Learned estimates of DFT results for materials that may not exist (not first-principles results).

crystal & symmetry & system & method & result \\
\hline
Hf3YN4 & #221 & N diffusion via vacancies, path: the easiest & ML-r2SCAN on a learned potential's paths & migration barrier 2.93 eV \\
Se in Cu at 900 K & - & - & ML-DFT-r2SCAN & grain boundary segregation free energy -0.78 eV \\